Machine-learning estimates, not calculations

## Pm-3m TbHg(100) on P-3m1 ZrS2(0001)
ML-predicted r2SCAN+rVV10 results
remark: this method failed a lab check: work of separation
work of separation: 2.65 J/m²

## NaCl-type TbAs(100)/monoclinic Al2O3(100) interface
ML-predicted r2SCAN+rVV10 results
remark: this method failed a lab check: work of separation
work of separation: 0.48 J/m²

## Pm-3m Ni3Si(110) on P-4m2 AlInAs2(100) [zincblende (110)]
ML-predicted r2SCAN+rVV10 results
remark: this method failed a lab check: work of separation
work of separation: 3.13 J/m²

## trigonal Ag2F(10-10)/hexagonal close-packed Os(0001) interface
ML-predicted r2SCAN+rVV10 results
work of separation: 2.26 J/m²

## cubic CoAl(100)/orthorhombic SrSnO3(010) interface
ML-predicted r2SCAN+rVV10 results
remark: this method failed a lab check: work of separation
work of separation: 3.63 J/m²

## cubic LaRh2(110)/hexagonal WS2(0001) interface
ML-predicted r2SCAN+rVV10 results
remark: this method failed a lab check: work of separation
work of separation: 1.28 J/m²

## Rh(001)/TiAl-ended Ti3AlC(001) (antiperovskite structure) stack
ML-predicted r2SCAN+rVV10 results
remark: this method has passed no lab check, and failed one on pairs that react
work of separation: 5.11 J/m²

## hexagonal GaS(0001)/orthorhombic InS(101) interface
ML-predicted r2SCAN+rVV10 results
work of separation: 0.33 J/m²

## pyrite-type PdSb2(100)/tetragonal Ni2B(101) interface
ML-predicted r2SCAN+rVV10 results
work of separation: 2.21 J/m²

## tetragonal Ta2Si(112)/rhombohedral B(10-11) interface
ML-predicted r2SCAN+rVV10 results
remark: this method failed a lab check: work of separation
work of separation: 4.75 J/m²

## rhombohedral Bi2Se3(0001)/tetragonal AgYTe2(001) interface
ML-predicted r2SCAN+rVV10 results
work of separation: 0.28 J/m²

## cubic Pd3Sn(110)/orthorhombic Sr3As4(110) interface
ML-predicted r2SCAN+rVV10 results
remark: this method failed a lab check: work of separation
work of separation: 1.89 J/m²